Estimates, from a fitted model

Columns: ML-estimated band gap [electron-volts]; ML-estimated heat of formation [eV/at.]
K2Pb1.41Ca1.59C3O9F2 4.61 -2.2
Ti0.87Si0.13O2 3.26 -3.2
Al0.8Fe0.2N 2.62 -1.3
Sr3Li2GeRu2O10 0.97 -2.3
Ge0.1Pb0.92Se0.9S0.08 0.29 -0.46
NbClSe2O7 3.51 -1.4
Hf0.93Co0.07S2 1.90 -1.7
Ba4LaGe1.5Si1.5SbSe13 1.86 -1.4
Cd2BP3 1.48 -0.13
Ge2Y0.6Sm1.4Te5 0.44 -0.9
NaGe3As3 1.64 -0.20
RbPdCl0.25Br2.75 1.70 -1.1
SrBaSiS4 (Ama2) 4.09 -1.9
Bi2Se1.36S1.64 0.67 -0.30
BaRbF3 9.91 -3.6
LiScS3Cl4O6 4.32 -1.6